ML estimates for materials that may not exist

Ba₂Ag₂SeSF₂ (space group #99) by ML-DFT-HSE06 -> electronic permittivity 4.72
PtBa3 (space group P63/mmc), (0001) surface by ML-DFT-r2SCAN -> work function 2.44 eV